Machine-learning estimates, not calculations

CuAl2(211) deposited on YH2(111) / estimated r2SCAN+rVV10 / W_sep: 1.8 J/m²
F-43m GaN(111)A on R-3 ScCl3(0001) / estimated r2SCAN+rVV10 / W_sep: 1.4 J/m²
AuSn(0001) deposited on IrO2(110) / estimated r2SCAN+rVV10 / W_sep: 1.9 J/m²
TiN(100) deposited on ErMg(100) / estimated r2SCAN+rVV10 / W_sep: 2 J/m²
R-3m CdCl2(0001) on F-43m AlP(111)A / estimated r2SCAN+rVV10 / W_sep: 0.4 J/m²
ZnTiO3(10-14) deposited on ZrS3(001) / estimated r2SCAN+rVV10 / W_sep: 0.3 J/m²
I4/mcm Hf2Ge(112) on P-3m1 La2O3(0001) / estimated r2SCAN+rVV10 (remark: this method failed a lab check: work of separation) / W_sep: 1.8 J/m²
Pm-3m TbZn(110) on Cmc21 BaZnF4(010) / estimated r2SCAN+rVV10 (remark: this method failed a lab check: work of separation) / W_sep: 0.9 J/m²
R-3 Mo3Te4(01-12) on R-3m CdCl2(0001) / estimated r2SCAN+rVV10 (remark: this method failed a lab check: work of separation) / W_sep: 0.1 J/m²
Im-3m Ta(111) on I-42d CaGeN2(110) / estimated r2SCAN+rVV10 (remark: this method failed a lab check: work of separation) / W_sep: 3.5 J/m²
Ga(010)/MgF2(101) (rutile structure) / estimated r2SCAN+rVV10 (remark: this method failed a lab check: a work of adhesion's change between two substrates) / W_sep: 0.4 J/m²
Cr3Si(111) deposited on Cu2MgSiSe4(110) / estimated r2SCAN+rVV10 (remark: this method failed a lab check: work of separation) / W_sep: 2 J/m²